Surrogate-model predictions

Formula  Theory  Ideal work of separation (W<sub>sep</sub>) [J/m^2]
trigonal HfS<sub>2</sub> (0001)/orthorhombic FeSe<sub>2</sub> (001) stack  surrogate r²SCAN+rVV10  0.35